Estimated by a model fitted to DFT

NaHoS2(10-14) covered by Cu2ZnGeSe4(001) was studied in estimated r2SCAN+rVV10, where its work of separation equals 0.72 J/m².
Al(001) in contact with baddeleyite-type ZrO2(−111) was studied in estimated r2SCAN+rVV10 (remark: this method failed a lab check: a work of adhesion's change between two substrates), where its work of separation equals 1.26 J/m².
MnPd(110) covered by Na(100) was studied in estimated r2SCAN+rVV10, where its work of separation equals 1.37 J/m².
NbIr(110) covered by NbIr3(100) was studied in estimated r2SCAN+rVV10, where its work of separation equals 7.26 J/m².
Within estimated r2SCAN+rVV10, AgYTe2(100) covered by FePd(101) (remark: this method failed a lab check: work of separation) is found to have a work of separation of 1.46 J/m².
P63/mmc Ti(10-11) on Pnma Sr2Sn(001) was studied in estimated r2SCAN+rVV10 (remark: this method failed a lab check: work of separation), where its work of separation equals 1.74 J/m².
Within estimated r2SCAN+rVV10, HoTl(111) covered by IrSi(010) is found to have a work of separation of 2.93 J/m².
P-6m2 WC(10-10) on I41md TaAs(001) was studied in estimated r2SCAN+rVV10, where its work of separation equals 5.11 J/m².
ZrTe2(0001) covered by Gd2BiO2(101) was studied in estimated r2SCAN+rVV10, where its work of separation equals 0.71 J/m².
Within estimated r2SCAN+rVV10, trigonal SiO2(10-10) covered by Ti9Se2(100) (remark: this method failed a lab check: work of separation) is found to have a work of separation of 3.43 J/m².
Within estimated r2SCAN+rVV10, CoAl(110) in contact with Mo2C(110) (remark: this method has passed no lab check, and failed one on pairs that react) is found to have a work of separation of 3.88 J/m².
Ba3As14(010) covered by PdGa(110) was studied in estimated r2SCAN+rVV10 (remark: this method failed a lab check: work of separation), where its work of separation equals 1.14 J/m².
Imm2 SrSi6N8(010) on P41212 TeO2(100) was studied in estimated r2SCAN+rVV10, where its work of separation equals 1.82 J/m².
TaMoN(001) covered by YB4(001) was studied in estimated r2SCAN+rVV10, where its work of separation equals 2.15 J/m².
Li3P(0001) covered by Bi2Al4O9(001) was studied in estimated r2SCAN+rVV10, where its work of separation equals 0.97 J/m².
TiC(100) covered by NdHg(100) was studied in estimated r2SCAN+rVV10, where its work of separation equals 2.16 J/m².